Rough figures, taken from calculations and perturbed at random

- α-Al2O3 [R-3c], Ti-on-Al substitution paired with Ga at a site normally held by Al at nearest-neighbour distance: approximate HSE06 association energy for Ga_Al(0) + Ti_Al(+1) → Ga_Al–Ti_Al(+1) -0.25 eV